Neural-network predictions for possibly hypothetical materials

copper tungsten sulfide (No. 121), H_i defect by ML-r2SCAN+rVV10 with HSE06 band edges (remark: further charges may be stable) => trap level E_t − E_v (0/+1) 1.23 eV
Al3GaAs4 (P-43m), Sn on Al's site by ML-DFT-HSE06 (remark: further charges may be stable) => trap level E_t − E_v (0/+1) 1.90 eV
Ca6TiO8 (No. 225), I_O defect by ML-r2SCAN with HSE06 band edges (remark: further charges may be stable) => trap level E_t − E_v (0/+1) 4.14 eV
BiFeO3 (P63cm), Fe vacancy by ML-DFT-HSE06 (remark: further charges may be stable) => trap level E_t − E_v (0/+1) 0.47 eV
ordered MgBr0.5Cl1.5 (No. 166), Se_Br defect by ML-DFT-HSE06 (remark: further charges may be stable) => trap level E_t − E_v (0/+1) 1.42 eV
ordered PbZr0.5Ti0.5O3 (No. 160), Nb_Zr defect by ML-DFT-HSE06 (remark: further charges may be stable) => trap level E_t − E_v (0/+1) 3.27 eV
strontium metaniobate (No. 14), Ni_Nb defect by ML-DD-RSH-CAM (remark: further charges may be stable) => trap level E_t − E_v (0/+1) 1.83 eV
HfC2S6 (No. 43), V_C defect by ML-DFT-HSE06 (remark: further charges may be stable) => trap level E_t − E_v (0/+1) 0.49 eV
Ge2TeO6 (No. 157), Ge_Te defect by ML-DFT-HSE06 (remark: further charges may be stable) => trap level E_t − E_v (0/+1) 1.14 eV
palladium selenite (No. 11), C_O defect by ML-DFT-HSE06 (remark: further charges may be stable) => trap level E_t − E_v (0/+1) 0.56 eV
F2SbAs (No. 115), Se_F defect by ML-DFT-HSE06 (remark: further charges may be stable) => trap level E_t − E_v (0/+1) 0.39 eV
silver metavanadate (No. 8), W_V defect by ML-DFT-HSE06 (remark: further charges may be stable) => trap level E_t − E_v (0/+1) 2.00 eV
AgMg2InSe4 (No. 8), H_i defect by ML-DFT-HSE06 (remark: further charges may be stable) => trap level E_t − E_v (0/+1) 1.10 eV
ordered Mg0.75Zn0.25O (No. 215), Al_Mg defect by ML-r2SCAN with HSE06 band edges (remark: further charges may be stable) => trap level E_t − E_v (0/+1) 4.33 eV
CdSe (P63mc), F on Se's site by ML-r2SCAN+rVV10 with HSE06 band edges (remark: further charges may be stable) => trap level E_t − E_v (0/+1) 1.55 eV
MgCd2Te3 (No. 9), Sc_Cd defect by ML-DFT-HSE06 (remark: further charges may be stable) => trap level E_t − E_v (0/+1) 1.97 eV
In3BN4 (No. 215), Sn_In defect by ML-r2SCAN+rVV10 with HSE06 band edges (remark: further charges may be stable) => trap level E_t − E_v (0/+1) 1.40 eV
SrLaGaO4 (Cmcm), interstitial O by ML-DFT-HSE06 (remark: further charges may be stable) => trap level E_t − E_v (0/+1) 0.66 eV
MgBe2S3 (No. 9), Mg-site vanadium by ML-DFT-HSE06 (remark: further charges may be stable) => trap level E_t − E_v (0/+1) 1.76 eV
Sr2ZnMnO2S2 (No. 156), F_O defect by ML-r2SCAN with HSE06 band edges (remark: further charges may be stable) => trap level E_t − E_v (0/+1) 2.95 eV
CaYAuSe3 (No. 63), Sr_Ca defect by ML-DFT-HSE06 (remark: further charges may be stable) => trap level E_t − E_v (0/+1) 0.01 eV
barium hexathiohypodiphosphate (No. 14), Br_S defect by ML-r2SCAN+rVV10 with HSE06 band edges (remark: further charges may be stable) => trap level E_t − E_v (0/+1) 2.14 eV
La2Hg2O2TeSe (No. 99), V_O defect by ML-DD-RSH-CAM (remark: further charges may be stable) => trap level E_t − E_v (0/+1) 1.23 eV
Ti2VO5 (No. 11), v_V defect by ML-DFT-HSE06 (remark: further charges may be stable) => trap level E_t − E_v (0/+1) 0.32 eV
Bi2CdZrO6 (No. 146), C_O defect by ML-DFT-HSE06 (remark: further charges may be stable) => trap level E_t − E_v (0/+1) 2.35 eV
SiN2 (No. 205), O_N defect by ML-r2SCAN with HSE06 band edges (remark: further charges may be stable) => trap level E_t − E_v (0/+1) 1.73 eV
CaY2HfSe6 (C2), Se vacancy by ML-DD-RSH-CAM (remark: further charges may be stable) => trap level E_t − E_v (0/+1) 2.24 eV
LiBa2ReN4 (No. 11), Re_i defect by ML-DFT-HSE06 (remark: further charges may be stable) => trap level E_t − E_v (0/+1) 2.04 eV
Ca2ZnN2 (I4/mmm), N vacancy by ML-DD-RSH-CAM (remark: further charges may be stable) => trap level E_t − E_v (0/+1) 2.02 eV
ordered CdTe0.25Se0.25S0.5 (No. 121), H_i defect by ML-DFT-HSE06 (remark: further charges may be stable) => trap level E_t − E_v (0/+1) 1.60 eV
Sc3Sb2Se5 (No. 217), I_Se defect by ML-DD-RSH-CAM (remark: further charges may be stable) => trap level E_t − E_v (0/+1) 0.98 eV
AgInW2O8 (P2/c), interstitial H by ML-DFT-HSE06 (remark: further charges may be stable) => trap level E_t − E_v (0/+1) 2.75 eV